Neural-network predictions (not simulated directly):

When Ba2InSnS5 (Cmc21) is calculated with ML-HSE06 hybrid DFT, the predicted band gap Eg is 0.00 eV.
When V4Si5Ni3Ru8Rh (Pm) is calculated with ML-r2SCAN meta-GGA, the shear modulus is 116 GPa.